Task: estimate the ML-r²SCAN with HSE06 band edges result for the aluminum nitride (0001)–calcium disilicide interface (remark: this method failed a lab check).
Answer: electron barrier 2.01 eV